{"compound": "Ba2Mg2TiP4", "space_group": "P42/mcm", "system": "at 300 K", "method": "ML-r2SCAN+rVV10", "κ_lat without phonon-isotope scattering [W/mK]": 3.9}
{"compound": "PtCoO2/6H-SiC(0001) metal-semiconductor junction", "method": "ML-r2SCAN with HSE06 band edges", "remark": "this method failed a lab check", "electron injection barrier [eV]": 1.60}
{"compound": "La5Nb3Ge6", "space_group": "Amm2", "method": "ML-r²SCAN", "estimated VBM–CBM gap [eV]": 0.00}
{"compound": "Co2Zn", "space_group": "Cmcm", "method": "ML-r2SCAN, quasi-harmonic to first order", "mean linear thermal expansion coefficient at 300 K from r2SCAN [ppm/°C]": 13.7}
{"compound": "KCaCeBr6", "space_group": "P-31c", "method": "ML-r2SCAN+U+rVV10", "effective mass of electrons [m0]": 48}
{"compound": "LaOF(101) [P4/nmm]/BaF2(111) [Fm-3m] heterojunction", "method": "ML-r2SCAN+rVV10 with HSE06 band edges", "valence-band offset (LaOF minus BaF2) [eV]": 2.86}
{"compound": "YSi(001) [Cmcm] on CuAlS2(101) [I-42d]", "method": "ML-r2SCAN+rVV10 with HSE06 band edges", "remark": "this method failed a lab check", "electron injection barrier [eV]": 1.33}
{"compound": "Ag2ZrF7", "space_group": "P21/c", "method": "ML-r²SCAN", "bulk elastic modulus [GPa]": 55}